# Machine-learning estimates for materials that may not exist (not first-principles results)

With ML-r²SCAN, we obtain for Ag2SrBaSe2F2 (P4mm) a Froehlich coupling parameter of the electron polaron of 1.73.
Calculations on C16H13ClINO (P-1) with ML-r2SCAN+rVV10 shifted to the HSE06 gap yield a birefringence at 589 nm of 0.45.
Calculations on Ag2Co14Ga5Nb12 (R-3m) with ML-r²SCAN yield a reflectance at the dip of 54.7 %.
Calculations on HoLa2S5 (Cmcm) with ML-r²SCAN yield a σ_abs/V for a small spherical nanoparticle in water at λ = 400–700 nm of 3.91 μm²/μm³.
With ML-r²SCAN, we obtain for Zn6Rh5Ca (Immm) an imaginary dielectric function ε2 (interband only) at 2 eV of 18.9.
Calculations on V2CrLiTe4 (P3m1) with ML-r²SCAN yield a volume of 23.7 Å3/atom.
With ML-r²SCAN, we obtain for AlCd2AgS4 (I-42m) a maximum longitudinal piezoelectric voltage coefficient g33* of 86 mV m/N.
Calculations on weberite-type AlNiNa2F7 with ML-r2SCAN+U yield a ΔE to next VB (same spin) of 0.024 eV.
With ML-r²SCAN, we obtain for Ni4CuIn2Yb2 (Pnma) a formation enthalpy with spin-orbit coupling of -0.31 eV atom⁻¹.
With ML-r²SCAN, we obtain for Rh2YBaAs2 (Imm2) an unscreened Drude ħω_p of 3.54 eV.
Calculations on TiHfZn2P4 (P3m1) with ML-r²SCAN yield an energy of cohesion of 4.21 eV atom⁻¹.
With ML-r²SCAN, we obtain for V3Zn3Co2GePt3 (P4mm) an elastic tensor component C33 of 226 GPa.